formula  space group  case  theory  remark  result
monoclinic Hg2S6Sc2Te4V  C2/m  -  ML-r2SCAN+rVV10  -  B0 31.9 GPa
a-SiAlON (33.1 at.% Si, 2.1 at.% Al, 55.7 at.% O and 9.1 at.% N)  -  -  ML-r2SCAN+rVV10  a learned potential made the glass  material density 2.38 g/cc
monoclinic CoCu2O5W  C2/m  -  ML-r2SCAN+U and HSE06  -  static relative permittivity 13.2
Nb3Mn/a-Al2O3 interface  -  -  ML-r2SCAN meta-GGA  a learned potential made the glass  rigid work of separation 2.68 J/m²
Zn(0001) on PbWO4(101) (scheelite structure)  -  -  ML-r2SCAN+rVV10  this method failed a lab check  work of separation W_sep 0.45 J/m²
monoclinic Ag4Ni3Pd2Pt24  C2/m  -  ML-r2SCAN meta-GGA  -  Drude plasma frequency 3.95 eV
Pt solute in hcp Co at 850 K  -  -  ML-r2SCAN meta-GGA  -  grain-boundary segregation free energy ΔG_seg -0.24 eV
cubic ordered Hg0.25Cd0.75Se  P-43m  missing Se atom, in the growth that favours it most  ML-r2SCAN+rVV10 with HSE06 band edges  further charges may be stable  defect formation energy at mid-gap 1.41 eV
Ru2Si on 4H-SiC(0001)  -  -  ML-r2SCAN with HSE06 band edges  this method failed a lab check  Ec − EF at the interface 1.35 eV
Au(100)/GeS monolayer contact  -  -  ML-r2SCAN+rVV10 with HSE06 band edges  this method failed a lab check  Ec − EF at the interface 1.09 eV
amorphous zinc germanium tungsten aluminum oxide (Zn0.44Ge0.31W0.15Al0.1O1.66)  -  -  ML-r2SCAN+rVV10  a learned potential made the glass  material density 5.19 g/cc
R-3m Ba3As2O8(01-12) on P21/m HfS3(001)  -  -  ML-r2SCAN+rVV10 with HSE06 band edges  -  Ev(Ba3As2O8) - Ev(HfS3) -0.50 eV
monoclinic Ca2NiO6Pt  P2_1/c  neutral missing O atom, O-rich  ML-r2SCAN meta-GGA  -  ΔEf 1.62 eV
CuBeAlGe2S7  P61  (10-10) surface  ML-r2SCAN meta-GGA  -  IP 5.70 eV
hexagonal GeNaTb  P-62m  -  ML-r2SCAN meta-GGA  4f levels left out  estimated bandgap energy 0.00 eV
monoclinic C3VZr2  C2/m  -  ML-r2SCAN meta-GGA  -  intrinsic resistivity at 300 K 51 μΩ·cm
GdBrCl2  P21/m  -  ML-r2SCAN meta-GGA  -  estimated bandgap energy 3.10 eV
tetragonal As2K2O7Sn  P-42_1m  neutral missing O atom, O-rich  ML-r2SCAN+U  -  ΔEf 2.16 eV
hexagonal B2CaCu2Ir6Na  P6/mmm  (0001)-oriented surface  ML-r2SCAN meta-GGA  -  vacuum work function 3.37 eV
monoclinic yttrium pentaphosphide (YP5)  P2_1/m  O on the P site  ML-HSE06 hybrid DFT  further charges may be stable  charge-state transition level (0/+) referenced to the VBM 0.61 eV
triclinic AsPSe4  P-1  -  ML-HSE06 hybrid DFT  -  ε∞ 6.19
W3Ta/a-SiO2 interface  -  -  ML-r2SCAN meta-GGA  a learned potential made the glass  rigid work of separation 2.15 J/m²
monoclinic ScTaO4(010)/rhombohedral PrAlO3(0001) heterojunction  -  -  ML-r2SCAN+rVV10 with HSE06 band edges  4f levels left out  Ev(ScTaO4) - Ev(PrAlO3) -0.06 eV
rhombohedral AuFO  R-3  O-on-F antisite defect  ML-HSE06 hybrid DFT  further charges may be stable  charge-state transition level (0/+) referenced to the VBM 0.24 eV
orthorhombic BaCaTe3Zn  Pnma  Cr on the Zn site, in the growth that favours it most  ML-r2SCAN+rVV10 with HSE06 band edges  further charges may be stable  defect formation energy at mid-gap 0.54 eV
Au3Pt/a-Al2O3 interface, interfacial oxygen 4.5 nm⁻²  -  -  ML-r2SCAN meta-GGA  a learned potential made the glass  rigid work of separation 2.01 J/m²
orthorhombic CaGe2O5  Pbam  La on the Ca site, in the growth that favours it most  ML-r2SCAN with HSE06 band edges  further charges may be stable  defect formation energy at mid-gap -0.76 eV
cubic CsF6GeK  F-43m  (110)-oriented surface  ML-r2SCAN+rVV10  -  E_surf 0.26 J/m²
Cu(111)/ZrS3 monolayer contact  -  -  ML-r2SCAN+rVV10  -  unrelaxed W_sep 1.50 J/m²
cubic ZnTe(110)/tetragonal ZnF2(100) junction, fit 2  -  -  ML-r2SCAN+rVV10  this method failed a lab check  work of separation W_sep 0.42 J/m²
amorphous SiO2/HfO2 interface modified by a layer of beryllium oxide  -  -  ML-r2SCAN meta-GGA  a learned potential made the glass; this method failed a lab check; the HfO2 is largely crystalline  threshold voltage shift 0.054 V
WP  I41md  -  ML-r2SCAN meta-GGA  -  average linear thermal expansion coefficient at 300 K 5.5 ×10⁻⁶ K⁻¹